Q: What does ML-r2SCAN meta-GGA give for tetragonal Ru3Ti2La [P4/mmm]?
A: The least unscreened plasma energy over polarisations is 3.8 eV.

Q: What does ML-r2SCAN meta-GGA give for Pd2VTe4 [C2/m]?
A: The least unscreened plasma energy over polarisations is 2.6 eV.